Machine-learning estimates, not calculations

According to surrogate HSE06, the Ga_Al–In_Al complex in wurtzite AlN has a binding energy (Ga_Al^{0} + In_Al^{0} -> (Ga_Al-In_Al)^{0}, > 0 is attractive) of -0.01 eV. At the estimated HSE06 level, the S_O–F_i complex in wurtzite ZnO shows a binding energy (neutral pair from neutral constituents, > 0 is attractive) of 0.41 eV.